These calculated values have been blurred a little, so none is exact.

Within the approximate r²SCAN+rVV10 with HSE06 band edges approximation, the conduction offset (film less substrate) for P63/mmc InSe(0001) on P3121 Te(10-10) takes the value -0.44 eV.
When V(Co)-mediated Mg(Co) diffusion in hcp Co is treated with approximate r2SCAN meta-GGA, the activation energy of diffusion is about 2.7 eV.
Density functional theory with approximate r2SCAN meta-GGA puts the lowest energy found relative to the nearest pair (charge 0, 2.95 Å apart) for Sn at a substitutional site next to Sn at a substitutional site (SnC–SnC) in cubic diamond (C) (remark: Sn_C–Sn_C(0) may not be converged) at -5.3 eV.
We consider a N atom occupying an O lattice site next to a N atom occupying an O lattice site (NO–NO) in ZnO, for which the approximate PBE0 metastable transition level above valence band (+2/+1) is about 2.64 eV.
With exchange and correlation described by approximate PBE0, the transition level above valence band (+1/-1) for a Ga atom occupying an Al lattice site next to a C atom occupying an Al lattice site (GaAl–CAl) in sapphire (Al₂O₃) (remark: C_Al–Ga_Al(-1) has rearranged away from the named sites) is about 5.1 eV.
